Estimates for ideal, clean interfaces

- hcp Os(10-10)/tetragonal TeO2(101) interface: estimated r²SCAN+rVV10 (remark: this method failed a lab check: work of separation) work of separation per unit area 1.5 J/m^2
- Sb(0001) on CaTiO3(100) (orthorhombic perovskite structure): estimated r²SCAN+rVV10 (remark: this method failed a lab check: a work of adhesion's change between two substrates) interface separation energy 0.3 J/m^2
- orthorhombic SrNbO3(101)/orthorhombic GeSe(001) interface: estimated r²SCAN+rVV10 (remark: this method failed a lab check: work of separation) work of separation per unit area 0.9 J/m^2
- tetragonal ZnCN2(100)/orthorhombic AlO2H(100) interface: estimated r²SCAN+rVV10 work of separation per unit area 0.5 J/m^2
- cubic FeNi3(110)/monoclinic Te2O5(001) interface: estimated r²SCAN+rVV10 (remark: this method failed a lab check: work of separation) work of separation per unit area 2.3 J/m^2
- hexagonal SrAg5(0001)/tetragonal InBi(102) interface: estimated r²SCAN+rVV10 work of separation per unit area 1.3 J/m^2
- Cmc21 ZrGeTe4(010) on F-43m GaP(110): estimated r²SCAN+rVV10 work of separation per unit area 0.4 J/m^2
- hcp Lu(10-11)/trigonal BaMg2Sb2(0001) interface: estimated r²SCAN+rVV10 (remark: this method failed a lab check: work of separation) work of separation per unit area 1.6 J/m^2
- Pmmn Cu3Sn(021) on P63/mmc ZrNi3(10-10): estimated r²SCAN+rVV10 work of separation per unit area 3.5 J/m^2
- B2 TiTc(110)/hexagonal Pm(0001) interface: estimated r²SCAN+rVV10 work of separation per unit area 3.2 J/m^2
- spinel ZnRh2O4(110)/zinc-blende AlSb(110) interface: estimated r²SCAN+rVV10 work of separation per unit area 2.6 J/m^2
- orthorhombic YGe3(010)/hexagonal Ti2AlC(0001) interface: estimated r²SCAN+rVV10 work of separation per unit area 4.1 J/m^2